Rough figures, taken from calculations and perturbed at random

compound, space group, case, theory, binding energy associated with La_Hf(0) + H_i(+1) → La_Hf–H_i(+1) [eV]
o-HfO2, Pca21, nearest-neighbor pair of a H atom at an interstitial site and a La_Hf substitution, approximate HSE06, 0.23